# Estimates from a network trained on simulations for possibly hypothetical materials (not calculations)

When the Li₂NiF₄(101̄1) surface (R3̄m) is calculated with ML-r2SCAN+U, the IP is 6.71 eV.
When the TlZnInSe₃(110) surface (I4̄2d) is calculated with ML-r2SCAN+rVV10, the IP is 5.39 eV.
When the Ca₅Ga₆O₁₄(111) surface (Cc) is calculated with ML-r2SCAN meta-GGA, the IP is 5.62 eV.
We ran ML-r2SCAN meta-GGA on the (10-11) surface of NaAc3Mn2O9 (P-3m1) and found that its IP is 4.32 eV.
When the Y₂Mg₂Ge₃Se₁₀(001) surface (P2₁) is calculated with ML-r2SCAN+rVV10, the IP is 5.94 eV.
We ran ML-r2SCAN+rVV10 on the FeCr₂SeS₃(010) surface (Cm) and found that its IP is 5.46 eV.
When the YSb₇Te₁₂(001) surface (C2/m) is calculated with ML-r2SCAN+rVV10, the IP is 5.22 eV.
We ran ML-r2SCAN+U+rVV10 on the (01-1) surface of GaVO4 (P-1) and found that its IP is 7.70 eV.
When the ScSb₃Te₆(011) surface (P2₁/m) is calculated with ML-r2SCAN+rVV10, the IP is 4.77 eV.
When the Zn₃Cd₉Ge₄O₂₀(110) surface (P4₂/mcm) is calculated with ML-r2SCAN meta-GGA, the IP is 5.77 eV.
We ran ML-r2SCAN+rVV10 on the CaSn₄S₄(100) surface (P4̄3m) and found that its IP is 4.72 eV.
We ran ML-r2SCAN meta-GGA on the (111) surface of Se2Be2As3 (C2/m) and found that its IP is 5.09 eV.
We ran ML-r2SCAN meta-GGA on the (101) surface of Cs5FrC2O7 (P21) and found that its IP is 2.64 eV.
When the InAlTeO₆(0001) surface (P312) is calculated with ML-r2SCAN meta-GGA, the IP is 7.13 eV.
When the B₆AsP₅(110) surface (C222) is calculated with ML-r2SCAN meta-GGA, the IP is 5.55 eV.
We ran ML-r2SCAN meta-GGA on the GaPaO₄(100) surface (P2/c) and found that its IP is 7.10 eV.
When the SrHfSnS₅(010) surface (C2/c) is calculated with ML-r2SCAN+D4, the IP is 6.10 eV.
We ran ML-r2SCAN+rVV10 on the Ba₃Sr₃Bi₄S₁₂(0001) surface (R3̄m) and found that its IP is 6.28 eV.
When the half-Heusler ZrRhBi(100) surface is calculated with ML-r2SCAN meta-GGA, the IP is 3.63 eV.
We ran ML-r2SCAN meta-GGA on the Al₂TiO₅(011) surface (P2₁/c) and found that its IP is 7.37 eV.
We ran ML-r2SCAN+rVV10 on the PdGeS(010) surface (Pca2₁) and found that its IP is 5.75 eV.
When the Ca₃Al₂N₄(100) surface (C2/c) is calculated with ML-r2SCAN+rVV10, the IP is 2.21 eV.
We ran ML-r2SCAN meta-GGA on the TlGa₃N₄(102) surface (I4̄2m) and found that its IP is 5.62 eV.
When the Li₄LuInBiRhO₈(012) surface (P1̄) is calculated with ML-r2SCAN meta-GGA, the IP is 4.18 eV.
When the Be₄Bi₄MoO₁₃(100) surface (P2₁) is calculated with ML-r2SCAN meta-GGA, the IP is 6.36 eV.
When the InGa₂AsSe₃(010) surface (Pmm2) is calculated with ML-r2SCAN+rVV10, the IP is 5.73 eV.
We ran ML-r2SCAN meta-GGA on the (01-12) surface of SnSiO3 (R-3) and found that its IP is 5.51 eV.
We ran ML-r2SCAN meta-GGA on the (101) surface of Rb4PbO4 (P-1) and found that its IP is 3.29 eV.
When the Sc₄NiMn₃O₁₂(11̄2) surface (P1̄) is calculated with ML-r2SCAN meta-GGA, the IP is 5.36 eV.
When the SbAsO₄(100) surface (P2₁/c) is calculated with ML-r2SCAN+rVV10, the IP is 6.97 eV.
We ran ML-r2SCAN+rVV10 on the ScRhO₃(011) surface (Pnma) and found that its IP is 4.80 eV.
When the SrGaPO(101̄0) surface (P6₃mc) is calculated with ML-r2SCAN meta-GGA, the IP is 4.31 eV.